Estimated by a model fitted to DFT

At the surrogate HSE level, Al_{Hf}–Co_{i} in monoclinic HfO2 (#14) (remark: shallow levels aren't counted) shows a transition level above valence band (0/-1) of 4.34 eV.